Machine-learning estimates, not calculations

MgCu2-type ZrW₂ (110)/β-Ta₂N (101̄0) interface
functional: surrogate r2SCAN+rVV10
work of separation: 4.79 J m-2

tetragonal NbTe₄ (110)/orthorhombic Nb₂B₃ (010) interface
functional: surrogate r2SCAN+rVV10
work of separation: 2.44 J m-2

trigonal Sc₂C (0001)/face-centered cubic Pd (111) interface
functional: surrogate r2SCAN+rVV10
work of separation: 4.78 J m-2

trigonal Co₂AlSi₂ (0001)/cubic Ir (111) interface
functional: surrogate r2SCAN+rVV10
work of separation: 4.56 J m-2

hexagonal ZrNi₃ (101̄1)/B1 LaBi (100) interface
functional: surrogate r2SCAN+rVV10
work of separation: 2.31 J m-2

face-centered cubic Pb (100)/body-centered cubic Li (100) interface
functional: surrogate r2SCAN+rVV10
work of separation: 1.44 J m-2

cubic CoGa (110)/SiO₂ (110) (I4̄2d) interface
functional: surrogate r2SCAN+rVV10
remark: this method failed a lab check: work of separation
work of separation: 1.18 J m-2

α-Co₂Si (100)/tetragonal TiSb₂ (101) interface
functional: surrogate r2SCAN+rVV10
work of separation: 3.56 J m-2

tetragonal WSi₂ (001)/fcc Cu (111) interface
functional: surrogate r2SCAN+rVV10
work of separation: 3.36 J m-2

chalcopyrite AgAlTe₂ (110)/orthorhombic BaZnOS (110) interface
functional: surrogate r2SCAN+rVV10
work of separation: 0.99 J m-2

Fm-3m Ir(100) on P63/mmc Ti2InN(0001)
functional: surrogate r2SCAN+rVV10
work of separation: 7.14 J m-2

Fm-3m Co2FeAl(110) on Fm-3m InTe(100)
functional: surrogate r2SCAN+rVV10
work of separation: 1.56 J m-2

F-43m NiMnSb(110) on F-43m GaAs(110)
functional: surrogate r2SCAN+rVV10
remark: this method failed a lab check: work of separation
work of separation: 1.86 J m-2

orthorhombic Pd₇Se₄ (010)/trigonal CaCd₂As₂ (101̄1) interface
functional: surrogate r2SCAN+rVV10
remark: this method failed a lab check: work of separation
work of separation: 1.32 J m-2

hexagonal Cr₂AlC (0001)/tetragonal LaCuOSe (100) interface
functional: surrogate r2SCAN+rVV10
remark: this method failed a lab check: work of separation
work of separation: 2.01 J m-2

orthorhombic CaNb₂O₄ (010)/rhombohedral CaPdF₆ (112̄0) interface
functional: surrogate r2SCAN+rVV10
work of separation: 3.22 J m-2

P-6m2 TaN(10-11) on R-3m RbErS2(10-11)
functional: surrogate r2SCAN+rVV10
remark: this method failed a lab check: work of separation
work of separation: 1.45 J m-2

B1 MgO (100)/hexagonal AgCoO₂ (101̄0) interface
functional: surrogate r2SCAN+rVV10
work of separation: 0.88 J m-2

Pm-3m YZn(110) on Pnma BaCl2(001)
functional: surrogate r2SCAN+rVV10
remark: this method failed a lab check: work of separation
work of separation: 0.68 J m-2

Cmcm YSi(001) on Fm-3m VH2(111)
functional: surrogate r2SCAN+rVV10
work of separation: 1.59 J m-2

Pnma Ru2Si(001) on P6322 Ni3N(0001)
functional: surrogate r2SCAN+rVV10
work of separation: 4.23 J m-2

pyrochlore Bi₂Ir₂O₇ (111)/monoclinic TaTe₂ (201̄) interface
functional: surrogate r2SCAN+rVV10
work of separation: 1.14 J m-2

cubic SrSe (100)/rhombohedral GeTe (112̄0) interface
functional: surrogate r2SCAN+rVV10
work of separation: 0.44 J m-2

hexagonal AlB₂ (0001)/orthorhombic ThSe₂ (001) interface
functional: surrogate r2SCAN+rVV10
remark: this method failed a lab check: work of separation
work of separation: 1.02 J m-2

Pt(001) on HfC(001) (rock salt structure)
functional: surrogate r2SCAN+rVV10
remark: this method has passed no lab check, and failed one on pairs that react
work of separation: 3.96 J m-2

Fm-3m Co2MnSi(110) on R-3m KDyS2(10-14)
functional: surrogate r2SCAN+rVV10
remark: this method failed a lab check: work of separation
work of separation: 1.23 J m-2

orthorhombic PtGeSe (010)/tetragonal AgIn₅Se₈ (001) interface
functional: surrogate r2SCAN+rVV10
work of separation: 0.46 J m-2

C49 HfGe₂ (010)/cubic GaP (110) interface
functional: surrogate r2SCAN+rVV10
remark: this method failed a lab check: work of separation
work of separation: 1.87 J m-2

orthorhombic MoO₃ (100)/tetragonal Th₂N₂Te (102) interface
functional: surrogate r2SCAN+rVV10
work of separation: 1.07 J m-2

antifluorite Ir₂P (111)/antifluorite Na₂Te (110) interface
functional: surrogate r2SCAN+rVV10
remark: this method failed a lab check: work of separation
work of separation: 1.08 J m-2

cubic SrMg (100)/cubic ScS (100) interface
functional: surrogate r2SCAN+rVV10
work of separation: 0.86 J m-2

Pm-3m YPd3(110) on P21/m Ta2Se3(10-1)
functional: surrogate r2SCAN+rVV10
work of separation: 1.55 J m-2